Ni<sub>34</sub>Ta<sub>66</sub> metallic glass by ML-r²SCAN (remark: a learned potential made the glass) => formation energy per atom 0.0 eV per atom
amorphous Al66Y34 oxide by ML-r2SCAN+rVV10 (remark: a learned potential made the glass) => formation energy per atom -3.5 eV per atom
a-Ta<sub>2</sub>O<sub>5</sub>-MgO-HfO<sub>2</sub> (33.1 mol% MgO and 29 mol% HfO<sub>2</sub>, balance Ta<sub>2</sub>O<sub>5</sub>) by ML-r2SCAN+rVV10 (remark: a learned potential made the glass) => formation energy per atom -3.2 eV per atom
a-Ta<sub>2</sub>O<sub>5</sub>-TiO<sub>2</sub>-BaO (28.2 mol% Ta<sub>2</sub>O<sub>5</sub> and 19.2 mol% BaO, balance TiO<sub>2</sub>) by ML-r2SCAN+rVV10 (remark: a learned potential made the glass) => formation energy per atom -3.2 eV per atom
a-Si<sub>0.45</sub>Ti<sub>0.43</sub>Hf<sub>0.12</sub>O<sub>x</sub>N<sub>y</sub> (N/(N+O) = 0.5) by ML-r2SCAN+rVV10 (remark: a learned potential made the glass) => formation energy per atom -2.2 eV per atom
a-Ta<sub>2</sub>O<sub>5</sub>-Al<sub>2</sub>O<sub>3</sub>-TiO<sub>2</sub> (33.3 mol% TiO<sub>2</sub> and 24.2 mol% Al<sub>2</sub>O<sub>3</sub>, balance Ta<sub>2</sub>O<sub>5</sub>) by ML-r2SCAN+rVV10 (remark: a learned potential made the glass) => formation energy per atom -3.1 eV per atom
a-HfO<sub>2</sub>-Sc<sub>2</sub>O<sub>3</sub>-Al<sub>2</sub>O<sub>3</sub> (17.4 mol% Sc<sub>2</sub>O<sub>3</sub> and 16.8 mol% Al<sub>2</sub>O<sub>3</sub>, balance HfO<sub>2</sub>) by ML-r2SCAN+rVV10 (remark: a learned potential made the glass) => formation energy per atom -3.6 eV per atom
a-Ga<sub>2</sub>O<sub>3</sub>-ZrO<sub>2</sub>-GeO<sub>2</sub> (32.5 mol% Ga<sub>2</sub>O<sub>3</sub> and 9.3 mol% GeO<sub>2</sub>, balance ZrO<sub>2</sub>) by ML-r2SCAN+rVV10 (remark: a learned potential made the glass) => formation energy per atom -2.8 eV per atom
Ni<sub>69</sub>Ta<sub>31</sub> metallic glass (2.572 g/cc) by ML-r2SCAN+rVV10 (remark: a learned potential made the glass) => formation energy per atom 0.0 eV per atom
amorphous Al64B29Si7 oxide by ML-r2SCAN+rVV10 (remark: a learned potential made the glass) => formation energy per atom -3.0 eV per atom
amorphous P73Mg23In4 oxide by ML-r2SCAN+rVV10 (remark: a learned potential made the glass) => formation energy per atom -2.5 eV per atom
B<sub>23</sub>Fe<sub>69</sub>Zn<sub>8</sub> metallic glass by ML-r²SCAN (remark: a learned potential made the glass) => formation energy per atom 0.0 eV per atom
amorphous Te76W13Zn11 oxide by ML-r2SCAN+rVV10 (remark: a learned potential made the glass) => formation energy per atom -1.3 eV per atom
a-La<sub>2</sub>O<sub>3</sub>-CaO (41.8 mol% La<sub>2</sub>O<sub>3</sub>, balance CaO) by ML-r2SCAN+rVV10 (remark: a learned potential made the glass) => formation energy per atom -3.4 eV per atom
Cu<sub>51</sub>W<sub>20</sub>Zr<sub>29</sub> metallic glass by ML-r²SCAN (remark: a learned potential made the glass) => formation energy per atom 0.1 eV per atom
a-Si<sub>0.83</sub>Y<sub>0.17</sub>O<sub>1.915</sub> by ML-r2SCAN+rVV10 (remark: a learned potential made the glass) => formation energy per atom -3.1 eV per atom
a-Al<sub>10</sub>S<sub>68</sub>Se<sub>22</sub> by ML-r2SCAN+rVV10 (remark: a learned potential made the glass) => formation energy per atom -0.1 eV per atom
P<sub>15</sub>Si<sub>3</sub>Ta<sub>82</sub> metallic glass by ML-r²SCAN (remark: a learned potential made the glass) => formation energy per atom -0.2 eV per atom
As<sub>28</sub>Ga<sub>72</sub> metallic glass by ML-r2SCAN+rVV10 (remark: a learned potential made the glass) => formation energy per atom 0.0 eV per atom
a-Fe<sub>28</sub>N<sub>15</sub>Zr<sub>57</sub> (2.510 g/cc) by ML-r2SCAN+rVV10 (remark: a learned potential made the glass) => formation energy per atom -0.3 eV per atom
amorphous Hf63Li37 oxide by ML-r2SCAN+rVV10 (remark: a learned potential made the glass) => formation energy per atom -3.4 eV per atom
a-H<sub>36</sub>N<sub>29</sub>O<sub>13</sub>Si<sub>22</sub> (2.686 g/cc) by ML-r2SCAN+rVV10 (remark: a learned potential made the glass) => formation energy per atom -1.0 eV per atom
a-SiO<sub>2</sub>-GeO<sub>2</sub>-Na<sub>2</sub>O (37.5 mol% GeO<sub>2</sub> and 4.2 mol% Na<sub>2</sub>O, balance SiO<sub>2</sub>) by ML-r2SCAN+rVV10 (remark: a learned potential made the glass) => formation energy per atom -2.5 eV per atom
a-S<sub>22</sub>Se<sub>24</sub>Si<sub>23</sub>Te<sub>31</sub> by ML-r2SCAN+rVV10 (remark: a learned potential made the glass) => formation energy per atom -0.3 eV per atom